* tetragonal Y3Co4Ni2Ge6 [I4/mmm]: ML-DFT (PBEsol) modulus of rigidity 76 GPa
* orthorhombic ZnAuF3 [Pmmm], temperature: 300: ML-DFT (r2SCAN) direction-averaged phonon thermal conductivity of the isotopically pure crystal at 300 K from the Boltzmann transport equation with r2SCAN 4 W/mK
* Yb3TlCr4F24 [R3], (02-21) surface, from the bulk band edges: ML-r²SCAN+U valence band maximum below the vacuum level 8.1 eV
* film of RbTbSe2 (0001) on hexagonal MoTe2 (0001): ML-r²SCAN+rVV10 (remark: this method failed a lab check) separation work 0.2 J/m2
* BaSnO3/SrZr0.75Ti0.25O3 on YGa0.75Lu0.25O3(001): an ML model of a dielectric-dependent hybrid with spin–orbit coupling (remark: this method failed a lab check) valence band discontinuity ΔEv (positive if higher in BaSnO3) -0.4 eV
* tetragonal LuZnBe(PO4)F4 [I-4m2], interstitial F (F_i): ML-hybrid DFT (HSE06) (remark: further charges may be stable) transition level ε(0/-) measured from the VBM 1.6 eV
* triclinic Na6Zr2Be3Sn3Ge2Te20 [P-1]: ML-r²SCAN+rVV10 static εr 16
* P4/nmm SrHCl(001) on Fm-3m HfO2(110), fit 2: ML-r²SCAN+rVV10 with HSE06 band edges valence band discontinuity ΔEv (positive if higher in SrHCl) -0.4 eV
* monoclinic MgFeF5 [C2/c]: ML-r²SCAN+U and HSE06 high-frequency dielectric constant 2.2
* Ra3Pb6Te2Se7 [P-31m], (11-20) surface: ML-r²SCAN+rVV10 valence band maximum below the vacuum level 4.4 eV
* In3GaO6 [Ia-3], Cl on O's site: ML-hybrid DFT (HSE06) (remark: further charges may be stable) transition level ε(+/0) measured from the VBM 2.7 eV
* Mo2N on CdSe(0001): ML-r²SCAN with HSE06 band edges (remark: this method failed a lab check) Schottky barrier Φn -0.4 eV
* GaHfF7 [P21/c], Br on Ga's site: ML-hybrid DFT (HSE06) (remark: further charges may be stable) transition level ε(+/0) measured from the VBM 3.2 eV
* β-Al0.75Ga1.25O3/β-Al1.5In0.5O3 heterojunction, coherently strained to (001)-oriented β-Al0.5Ga1.5O3: an ML model of a dielectric-dependent hybrid with spin–orbit coupling (remark: this method failed a lab check) valence band discontinuity ΔEv (positive if higher in β-Al0.75Ga1.25O3) 0.1 eV
* TaSn2/α-Ga2O3 (11-20) interface: ML-DFT (r2SCAN) interfacial energy -0.4 J/m2
* rhombohedral ZnSnO3 [R3c], interstitial Na (Na_i): an ML model of the study of a defect (r²SCAN, against HSE06's band edges) (remark: further charges may be stable) defect formation energy at mid-gap under the most favorable growth conditions 0.9 eV
* cubic Al4Co4H3F21 [Fm-3m]: ML-DFT (r2SCAN) r2SCAN electronic dielectric constant 2.3
* triclinic C14H36Fe2Cl8N6 [P-1]: ML-r²SCAN+rVV10 hole effective mass 9 m0
* monoclinic Sr2Cu [C2/m], (201) slab: ML-DFT (r2SCAN) work function Φ 2.6 eV
* SrN2O6 (111)/SnSe (100) (Pnma) interface: ML-r²SCAN+rVV10 with HSE06 band edges valence band discontinuity ΔEv (positive if higher in SrN2O6) -4.9 eV
* monoclinic C3H5CuO4 [P2_1/c], (10-2) slab, from the bulk band edges: ML-hybrid DFT (HSE06) valence band maximum below the vacuum level 6.6 eV
* two-layer Nb2MoTe6: ML-r²SCAN+rVV10 (remark: this method failed a lab check) interfacial work of separation 0.37 J/m2
* LaSc0.75In0.25O3/AgTaO3 heterojunction, coherently strained to (001)-oriented LaGaO3: an ML model of a dielectric-dependent hybrid with spin–orbit coupling (remark: this method failed a lab check) valence band discontinuity ΔEv (positive if higher in LaSc0.75In0.25O3) -0.6 eV
* PdAs2 on Ge(110): ML-r²SCAN with HSE06 band edges (remark: this method failed a lab check) Schottky barrier Φn 0.6 eV